Estimated by a model fitted to DFT

Formula; Method; Remark; Result
Nb(110) deposited on ruthenium diboride-type OsB2(210); estimated r2SCAN+rVV10; this method has passed no lab check, and failed one on pairs that react; work of interfacial separation per unit area 4.56 J/m^2
SrTl(111) [Pm-3m]/Mo3Te4(10-11) [R-3]; estimated r2SCAN+rVV10; -; interface separation energy 1.47 J/m^2
P6/mmm HfB2(10-11) on F-43m BP(110); estimated r2SCAN+rVV10; this method failed a lab check: work of separation; interface separation energy 2.72 J/m^2
ScNi2(100) [Fd-3m]/TiSi(110) [Pnma]; estimated r2SCAN+rVV10; -; interface separation energy 3.38 J/m^2